Machine-learning estimates, not calculations

A nearest-neighbor pair of zinc in place of one lanthanum atom and gallium replacing an oxygen atom in A-La2O3 was studied in ML-predicted HSE06, where its equilibrium binding energy at the conduction band's bottom equals 0.07 eV.
Sr_C with a neighbouring V_C with charge -4 in SiC (F-43m) (3C) was studied in estimated r2SCAN, where its rate-limiting migration barrier equals 4.66 eV.
Within surrogate HSE06, the C_O-F_O pair in wurtzite BeO (P63mc) is found to have a binding energy (positive if they attract) (between neutral defects) of 5.21 eV.
The Li_Al-Co_i pair in wurtzite AlN was studied in ML-predicted HSE06 (remark: shallow levels aren't counted), where its charge transition level (+2/+1) below the conduction band minimum equals 4.85 eV.
Ta occupying one Hf site as a nearest neighbour of a single Hf vacancy in hafnon, HfSiO4 was studied in ML-HSE06, where its fixed-charge binding energy (q = +1) equals 0.24 eV.
The 1NN complex of substitutional S on the C site with a single Ti atom replacing C in diamond was studied in ML-estimated HSE06, where its binding energy (positive if they attract) (Fermi level at mid-gap) equals 0.97 eV.
Diffusing I interstitials carrying total charge -1 in monoclinic HfO2 was studied in surrogate HSE06, where its migration barrier equals 1.7 eV.
Interstitial N with charge +2 in zinc-blende InP was studied in ML-estimated HSE06, where its kinetic barrier to long-range diffusion equals 1.61 eV.
Hf at a Ga site beside Be in place of one In atom in CuAu-I ordered InGaAs2 (P-4m2) (an ordered alloy) was studied in ML-predicted HSE06, where its binding energy in the neutral charge state equals 0.99 eV.
A single F interstitial directly beside Cd at a site normally held by Al in theta-Al2O3 was studied in ML-predicted HSE06 (remark: shallow levels aren't counted), where its transition level above valence band (-1/-2) equals 2.14 eV.
A vacancy on the Ga sublattice immediately neighbouring La occupying one Ga site in wurtzite GaN (P63mc) was studied in surrogate HSE06 (remark: shallow levels aren't counted), where its -2/-3 transition level relative to the CBM (downward) equals 0.89 eV.
Pt_i^+2 in BN (zinc-blende) was studied in ML-predicted HSE06, where its migration energy equals 1.98 eV.